Predictions of a model fitted to DFT for possibly hypothetical materials (not calculations).

With ML-DFT-r2SCAN, we obtain for the AlN(0001)/Sc$_5$Sn$_3$ interface an interface energy per unit area of 1.51 J/m2.

With ML-DFT-r2SCAN, we obtain for In$_7$Sb in Fm$\bar{3}$m a B$_0$ of 40.3 GPa.

With ML-DFT-r2SCAN, we obtain for Au$_5$Zn$_2$Co$_4$ in C2/m an E$_{form}$ of 0.02 eV atom⁻¹.

With ML-r²SCANh, we obtain for KCaYBr$_6$ in P$\bar{3}$1c an E$_{form}$ of -2.22 eV atom⁻¹.

Calculations on the Hf$_3$Ti/amorphous Al$_2$O$_3$ interface with ML-DFT-r2SCAN (remark: a learned potential made the glass; this method failed a lab check) yield a gate electrode EWF of 3.67 eV.

With an ML model of a dielectric-dependent hybrid with spin–orbit coupling, we obtain for the junction between β-Al$_{0.5}$In$_{0.25}$Ga$_{1.25}$O$_3$ and β-AlIn$_x$Ga$_{1-x}$O$_3$ (x = 0.5), coherently strained to (010)-oriented β-Ga$_2$O$_3$ (remark: this method failed a lab check) a CBM of the second layer relative to the first layer of -0.19 eV.

Calculations on the Cu(110) [Fm$\bar{3}$m]/Sr$_2$ZnN$_2$(001) [I4/mmm] interface with ML-r²SCAN+rVV10 with HSE06 band edges (remark: this method failed a lab check) yield an n-type Schottky barrier height of 0.52 eV.

Calculations on Al/Fr site exchange in Fr$_2$AlTe$_3$O$_{12}$ in R$\bar{3}$m (charge: 0) with ML-DFT-r2SCAN yield a close anti-site pair energy of 5.53 eV.

Calculations on glassy Ge$_{27}$In$_{41}$Te$_{32}$ with ML-r²SCAN with HSE06's shift (remark: a learned potential made the glass; this method failed a lab check) yield an estimated Tauc band gap of 0.27 eV.

With ML-r²SCAN+U and HSE06, we obtain for Rb$_2$Co(H$_2$P$_2$O$_7$)$_2$·2H$_2$O in P$\bar{1}$ a static k value of 5.29.

With ML-r²SCAN+rVV10 with HSE06 band edges, we obtain for a S-on-As antisite ($\mathrm{S_{As}}$) in AgAl$_2$AsS$_2$ in I$\bar{4}$m2 (in the growth regime where the defect forms most readily) (remark: further charges may be stable) an E$_{form}$ (E$_F$ at midgap) of 0.62 eV.

With ML-DFT-r2SCAN, we obtain for V$_3$SC in Cmcm a resistivity ρ at 300 K of 69 μΩ·cm.

With ML-DFT-r2SCAN, we obtain for the (211) surface of CaZnCr2Ge4 in I4/mcm a surface formation energy of 0.85 J/m2.

With ML-r²SCAN+rVV10, we obtain for glassy B$_2$O$_3$-SiO$_2$-Al$_2$O$_3$ (33.1 mol% B$_2$O$_3$ and 4.8 mol% Al$_2$O$_3$, balance SiO$_2$) (remark: a learned potential made the glass) a ρ of 2.05 g/cc.

Calculations on the junction between In$_x$Ga$_{1-x}$As (x = 0.3125) and In$_{0.6875}$Ga$_{0.3125}$As$_{0.6875}$P$_{0.3125}$, coherently strained to (001)-oriented GaSb with ML-HSE06 with spin–orbit coupling (remark: this method failed a lab check) yield a VBM of the first layer relative to the second layer of 0.18 eV.

With ML-DFT-r2SCAN, we obtain for InWO$_4$F in P$\bar{1}$ an effective mass of electrons of 2.58 m₀.

With ML-DFT-r2SCAN, we obtain for LuRh$_3$B$_2$ in P6/mmm a shear modulus of 118 GPa.

Calculations on LaPt$_2$Ga$_2$ in I4/mmm with ML-DFT-PBEsol yield an estimated electronic band gap of 0.00 eV.

With ML-r²SCAN with HSE06's shift, we obtain for glassy Sr$_{0.55}$Mg$_{0.45}$O (remark: a learned potential made the glass; this method failed a lab check) an estimated Tauc band gap of 3.96 eV.

Calculations on amorphous Sm2Te3 on GaN with ML-r²SCAN with hybrid band edges (remark: a learned potential made the glass; this method failed a lab check; 4f levels left out) yield a conduction band discontinuity (insulator relative to the semiconductor) of 0.85 eV.

With ML-DFT-r2SCAN, we obtain for Ba$_4$ZnSi$_3$ in I4/mcm a plasma frequency ω$_p$ of 0.99 eV.

Calculations on a dilute Al impurity in Ru in P6$_3$/mmc with ML-DFT-r2SCAN yield an impurity solution energy relative to its pure element of -0.64 eV.

With ML-r²SCAN with HSE06's shift, we obtain for glassy Si$_{0.75}$B$_{0.25}$O$_x$N$_y$ (N/(N+O) = 0.35) (remark: a learned potential made the glass; this method failed a lab check) an estimated Tauc band gap of 5.38 eV.

With ML-r²SCAN+rVV10 with HSE06 band edges, we obtain for the HgCdTe$_2$(112) [P$\bar{4}$m2] [zincblende (110)]/CaPtO$_3$(110) [Cmcm] interface a VBM of the film relative to the substrate of 0.43 eV.